ML estimates for real and hypothetical materials:

* VMoCr14 in Cmmm: ML-DFT (r2SCAN) unscreened intraband plasma energy 3.3 eV
* Y3Zr3TaN8 in R-3m: ML-DFT (r2SCAN) unscreened intraband plasma energy 4.5 eV
* SrPoAs in Amm2: ML-r²SCAN+rVV10 unscreened intraband plasma energy 4.8 eV
* NbRhPt in I4mm: ML-DFT (r2SCAN) unscreened intraband plasma energy 4.9 eV
* La2Cu3Sr2 in C2/m: ML-DFT (r2SCAN) unscreened intraband plasma energy 2.6 eV
* Ta2Au3Zn in P4/mmm: ML-DFT (r2SCAN) unscreened intraband plasma energy 6.4 eV
* La3Pd2Zn in P4/mmm: ML-DFT (r2SCAN) unscreened intraband plasma energy 4.2 eV
* TiMo2Be2 in P4/mbm: ML-DFT (r2SCAN) unscreened intraband plasma energy 3.9 eV